Machine-learning estimates, not calculations

With ML-predicted r2SCAN+rVV10, we obtain for Ni(111) on SiC(11−20) (4H structure) (remark: this method failed its lab check) a work of separation of 3.65 J/m².
With ML-predicted r2SCAN+rVV10, we obtain for C2/c NdNbO4(22-1) on R-3m Th3N4(0001) a work of separation of 1.86 J/m².
Calculations on SmSF(001) with a NbP(001) overlayer with ML-predicted r2SCAN+rVV10 (remark: this method failed a lab check: work of separation) yield a work of separation of 2.2 J/m².
With ML-predicted r2SCAN+rVV10, we obtain for HgF₂(111) with a Pt₂B(0001) overlayer (remark: this method failed a lab check: work of separation) a work of separation of 1.51 J/m².
With ML-predicted r2SCAN+rVV10, we obtain for NbGa₃(101) with a Gd₂BiO₂(101) overlayer a work of separation of 1.69 J/m².
Calculations on Sr₂TiO₄(110) with a Pt₂Si(112) overlayer with ML-predicted r2SCAN+rVV10 (remark: this method failed a lab check: work of separation) yield a work of separation of 1.17 J/m².
With ML-predicted r2SCAN+rVV10, we obtain for YB₂(101̄0) with a V₆Si₅(010) overlayer a work of separation of 4.9 J/m².
With ML-predicted r2SCAN+rVV10, we obtain for ZnSe(110) with a LaGaO₃(100) overlayer a work of separation of 1.29 J/m².
Calculations on TaSb₂(101̄) with an In(001) overlayer with ML-predicted r2SCAN+rVV10 yield a work of separation of 1.23 J/m².
With ML-predicted r2SCAN+rVV10, we obtain for GaP(110) with a BaHCl(101) overlayer a work of separation of 0.52 J/m².
With ML-predicted r2SCAN+rVV10, we obtain for Si(110) with a LiI(100) overlayer a work of separation of 0.34 J/m².
With ML-predicted r2SCAN+rVV10, we obtain for Ni₃N(112̄1) with an Ag(100) overlayer a work of separation of 2.56 J/m².